{"formula": "molybdic anhydride(120) surface", "sg": "Pbcn, orthorhombic", "case": "from the bulk band edges", "xc": "ML-r2SCAN meta-GGA", "ionization energy [eV]": 8.6}
{"formula": "NbO2F(110) surface", "sg": "Pnma, orthorhombic", "case": "from the bulk band edges", "xc": "ML-HSE06 hybrid DFT", "ionization energy [eV]": 9.6}